| compound | space group | method | C12 [GPa] |
|---|---|---|---|
| Ca1 Cu2 Ga4 In4 Pd1 | Cmcm | ML-r²SCAN | 48 |
| Ca1 Cu1 Mo2 | Cmcm | ML-r²SCAN | 49 |
| MgAg8In2 | C2/m | ML-r²SCAN | 79 |
| Lu7MgZnGa7As16 | P-1 | ML-r2SCAN+rVV10 | 43 |
| Ag2 Sr3 Ti7 | R-3m | ML-r²SCAN | 38 |
| Ba2 Ca1 F6 | P4_2/mnm | ML-r2SCAN+U | 54 |
| La12Ba6O25 | C222 | ML-r2SCAN+U | 67 |
| Ba1 Mg2 Se3 | Immm | ML-r2SCAN+rVV10 | 30 |
| N1 Ni1 Ti2 V1 | P4/mmm | ML-r²SCAN | 100 |
| Cr2 S4 Y1 | Fd-3m | ML-r²SCAN | 83 |
| Ba1 In2 O4 | Fd-3m | ML-r²SCAN | 113 |
| Sc4PaSr5 | P4/mmm | ML-r²SCAN | 15 |
| Sm2Si2Pb | P4/mbm | ML-r²SCAN | 57 |
| Co6 Ru1 Ta1 | I4/mmm | ML-r²SCAN | 152 |
| C1 Dy3 Mg1 | Pm-3m | ML-r²SCAN | 34 |
| Rh1 Sm1 Sn1 | Pnma | ML-r²SCAN | 74 |
| Hg3 Pt2 | R-3c | ML-r²SCAN | 111 |
| Dy2O2(SO4) | C2/c | ML-r²SCAN | 98 |
| Al1 Co1 Fe1 | Imma | ML-r²SCAN | 77 |
| Mn6 N1 O1 Sb2 | Fm-3m | ML-r²SCAN | 54 |
| Ce1 Cu2 Ge2 Sr1 | P-3m1 | ML-r²SCAN | 46 |
| Mg1 Mn1 O8 Sb2 | Cmmm | ML-r2SCAN+U | 9 |
| In3 Ir1 Sr3 Ti1 | P4_332 | ML-r²SCAN | 29 |
| C1 Ge3 Mn3 Ru1 Sr1 | Cmcm | ML-r²SCAN | 47 |